# A fitted model's guesses for known or invented materials (not first-principles results)

ML-r2SCAN meta-GGA gives BaPt3GeSi (space group Cmcm, no. 63) an interband contribution to ε2 at 2 eV of 13.
ML-r2SCAN meta-GGA predicts that La4RhGa12 (space group Im-3m, no. 229) has an interband contribution to ε2 at 2 eV of 28.
ML-r2SCAN meta-GGA predicts that La6Al10GaFe4 (space group Cmmm, no. 65) has an interband contribution to ε2 at 2 eV of 23.
ML-r2SCAN meta-GGA predicts that HfNiLaAl (space group F-43m, no. 216) has an interband contribution to ε2 at 2 eV of 20.
ML-r2SCAN meta-GGA predicts that ScCo5Te2 (space group Immm, no. 71) has an interband contribution to ε2 at 2 eV of 20.
ML-r2SCAN meta-GGA gives Pd6Pb (space group P4/nbm, no. 125) an interband contribution to ε2 at 2 eV of 19.
ML-r2SCAN meta-GGA gives Sr2Sn4Al3 (space group C2/m, no. 12) an interband contribution to ε2 at 2 eV of 28.
ML-r2SCAN meta-GGA predicts that Ce3Sb2B2P3 (space group P-6m2, no. 187) has an interband contribution to ε2 at 2 eV of 18.
ML-r2SCAN meta-GGA predicts that TaCa9Al2 (space group P4/mmm, no. 123) has an interband contribution to ε2 at 2 eV of 11.
ML-r2SCAN+rVV10 predicts that Ca3BaPt (space group C2/m) has an interband contribution to ε2 at 2 eV of 7.
ML-r2SCAN meta-GGA gives TaNbV3Ge (space group P63mc, no. 186) an interband contribution to ε2 at 2 eV of 28.
ML-r2SCAN meta-GGA gives ordered Sr0.4Ca0.6Al2Ni3 (space group Pm-3m, no. 221) an interband contribution to ε2 at 2 eV of 12.
ML-r2SCAN meta-GGA gives Sc2IrAl3 (space group R-3m, no. 166) an interband contribution to ε2 at 2 eV of 16.
ML-r2SCAN meta-GGA predicts that Y2AuIn2 (space group C2/m, no. 12) has an interband contribution to ε2 at 2 eV of 14.
ML-r2SCAN meta-GGA predicts that Pd4Au3Zn2 (space group C2/m, no. 12) has an interband contribution to ε2 at 2 eV of 14.
ML-r2SCAN meta-GGA predicts that MoAg2Au2Ga (space group Pmc21) has an interband contribution to ε2 at 2 eV of 22.
ML-r2SCAN+rVV10 gives TaV2S6 (space group P-1, no. 2) an interband contribution to ε2 at 2 eV of 10.
ML-r2SCAN+rVV10 predicts that Sc4SnPtBi2 (space group P2/m, no. 10) has an interband contribution to ε2 at 2 eV of 16.
ML-r2SCAN meta-GGA predicts that Zr2TaGe (space group P4/mmm) has an interband contribution to ε2 at 2 eV of 22.
ML-r2SCAN meta-GGA predicts that CaMoRuP2 (space group I-4m2, no. 119) has an interband contribution to ε2 at 2 eV of 14.
ML-r2SCAN meta-GGA gives Al7Zn4BiAu (space group I4/mmm, no. 139) an interband contribution to ε2 at 2 eV of 30.
ML-r2SCAN meta-GGA gives LaAl6Co2PIr (space group P213, no. 198) an interband contribution to ε2 at 2 eV of 17.
ML-r2SCAN meta-GGA gives ScMoCo4 (space group F-43m, no. 216) an interband contribution to ε2 at 2 eV of 29.
ML-r2SCAN meta-GGA predicts that Ho4Nb2Ga21Ni (space group I-4, no. 82) has an interband contribution to ε2 at 2 eV of 33.